Values estimated by a neural network for possibly hypothetical materials (not first-principles results):

At the ML-r²SCAN with HSE06 band edges level, a F dopant on an O site (FO) in tetragonal beta-Bi2O3 (in the growth environment that most promotes this defect) (remark: further charges may be stable) shows a formation energy with Fermi level in mid gap of -0.94 eV.
At the ML model of the study of a defect (r²SCAN+rVV10, against HSE06's band edges) level, an Al dopant on a Zn site (AlZn) in Zn2TeSe (P-4m2) (remark: further charges may be stable) shows a defect's formation energy in mid-gap, under the growth that favours it of 0.08 eV.
At the ML model of the study of a defect (r²SCAN+rVV10, against HSE06's band edges) level, a Pt dopant on a Te site (PtTe) in Ga7Te10 (gallium telluride) (R32) (remark: further charges may be stable) shows a defect's formation energy in mid-gap, under the growth that favours it of 1.71 eV.
According to ML-r²SCAN+rVV10 with HSE06 band edges, a H interstitial defect (H_i) in CsDyS4 (cesium dysprosium sulfide) (P4/nbm) (in the growth environment that most promotes this defect) (remark: further charges may be stable) has a formation energy with Fermi level in mid gap of 1.28 eV.
According to ML-r²SCAN with HSE06 band edges, a Fe dopant on a Si site (FeSi) in sanbornite (BaSi2O5) (in the growth environment that most promotes this defect) (remark: further charges may be stable) has a formation energy with Fermi level in mid gap of 1.01 eV.
According to ML-r²SCAN with HSE06 band edges, a Mg vacancy defect (VMg) in MgGeO3 (P21/c) (in the growth environment that most promotes this defect) (remark: further charges may be stable) has a formation energy with Fermi level in mid gap of 3.24 eV.
At the ML-r²SCAN+rVV10 with HSE06 band edges level, Ga on Hf's site in Tl2HfSe3 (P21/m) (in the growth that favours it most) (remark: further charges may be stable) shows a formation energy with Fermi level in mid gap of 0.13 eV.
At the ML-r²SCAN with HSE06 band edges level, a Pd dopant on a Ga site (PdGa) in SrGa2Ge2O8 (P21/c) (in the growth environment that most promotes this defect) (remark: further charges may be stable) shows a formation energy with Fermi level in mid gap of 2.30 eV.